A fitted model's guesses for possibly hypothetical materials

We ran ML-HSE06 with spin–orbit coupling on an Al0.3125Ga0.6875As0.25Sb0.75/AlInSb (75% Al) heterostructure, coherently strained to (110)-oriented GaSb (remark: this method failed a lab check) and found that its valence band offset ΔEv (positive if lower in Al0.75In0.25Sb) is 0.00 eV.